Values estimated by a neural network for materials that may not exist (not simulated directly).

formula, symmetry, method, remark, predicted energy gap [eV]
orthorhombic Ba5Dy3Lu4CNO15, "C2221, orthorhombic", ML-DFT-HSE06, 4f levels left out, 3.87
orthorhombic MnGe2Se3, "Pnma, orthorhombic", ML-DFT-HSE06, -, 1.35
GaCrAsO6, P42nm, ML-DFT-HSE06, -, 1.82
Pa2O4Te, R-3m, ML-DFT-HSE06, -, 0.43
monoclinic Rb2Sr6Te3Pd5O22, "C2/m, monoclinic", ML-DFT-HSE06, -, 2.79
monoclinic Mg3MnV2ZnS8, "C2/m, monoclinic", ML-DFT-HSE06, -, 1.72
rhombohedral Y9Bi2Te8, "R-3m, rhombohedral", ML-DFT-HSE06, -, 0.00
PbAl7Si16O42(O2)3, P1, ML-DD-RSH-CAM with spin-orbit coupling, -, 5.53
orthorhombic Mg7Cd3Sn2Te3S11, "Cmcm, orthorhombic", ML-DFT-HSE06, -, 1.66
tetragonal ZrAs2Se6, "I-42d, tetragonal", ML-DFT-HSE06, -, 1.55
V2(PO4)3, P21/c, ML-HSEsol, -, 2.00
monoclinic La3W2O10, "C2/m, monoclinic", ML-DFT-HSE06, -, 1.37
monoclinic Y3Cr2N6, "C2/m, monoclinic", ML-DFT-HSE06, -, 0.06
cubic K3SbO3, "P213, cubic", ML-DFT-HSE06, -, 4.49
hexagonal LiIn3Ta2O6, "P63/mcm, hexagonal", ML-DFT-HSE06, -, 0.00
monoclinic Cr2GaPSe7, "P2, monoclinic", ML-DD-r2SCANH, -, 1.46
triclinic Pb15Sc16OsO48, "P1, triclinic", ML-DFT-HSE06, -, 1.58
rhombohedral NaHgCl3, "R-3c, rhombohedral", ML-DFT-HSE06, -, 3.26
orthorhombic Rb3ScBi2, "Ibam, orthorhombic", ML-DFT-HSE06, -, 0.93
monoclinic SrAl3(NO2)F12, "C2/m, monoclinic", ML-DFT-HSE06, -, 5.68
CoSBr, Pmmn, ML-DFT-HSE06, -, 0.51
triclinic Eu7AgRu8F48, "P-1, triclinic", ML-DFT-HSE06, -, 0.13
Ca4SbS2Cl, I4/mmm, ML-DFT-HSE06, -, 1.46
Mg2Zn2TeS3, C2, ML-HSEsol, -, 3.19
monoclinic Pr2NiTiO6, "P21/c, monoclinic", ML-DFT-HSE06, 4f levels left out, 4.46
monoclinic AsPPt2N2, "P2/c, monoclinic", ML-DFT-HSE06, -, 0.68
orthorhombic BaLiCaAsH2, "Pmm2, orthorhombic", ML-DFT-HSE06, -, 1.62
orthorhombic SrCaZnAs2, "Cmc21, orthorhombic", ML-GW (G0W0@HSE06), -, 1.57
Li2MgPSe4, I-4, ML-DFT-HSE06, -, 1.79
monoclinic Mg3TeS2, "Cc, monoclinic", ML-DFT-HSE06, -, 3.46
monoclinic Sc2Pb, "C2/m, monoclinic", ML-DFT-HSE06, -, 0.00
trigonal ThMgAsN, "P3m1, trigonal", an ML model of an optimally tuned hybrid with spin-orbit coupling, -, 2.07